A machine-learned model estimated all of the following values to approximate the stated functional; they are not calculations or measurements. Some random noise has been added.

The ML-predicted HSE06 value of the pair binding strength (energy by which the neutral pair lies below its separate neutral constituents) for a complex of a substitutional Ni atom and an interstitial Pd atom at nearest-neighbour separation in silicon is about 1.9 eV.
With ML-predicted HSE06, the binding energy (energy released when two neutral defects form a neutral pair) for one Cr atom in place of a host Si atom and substitutional As on the Si site in adjacent positions in the SiGe, ordered as zinc blende (the real alloy is random) lattice is about 1.3 eV.
Entry for Pd substituting for Si paired with substitutional vanadium on the Si site at nearest-neighbour distance in SiGe, ordered as zinc blende (the real alloy is random): ML-predicted HSE06 pairing energy (isolated neutral defects minus neutral pair, positive if bound) = 1.3 eV.
If ML-predicted HSE06 is used for C occupying one Ge site next to Ba at a site normally held by Ge in Ge, the resulting pairing energy (isolated neutral defects minus neutral pair, positive if bound) is about 1.1 eV.
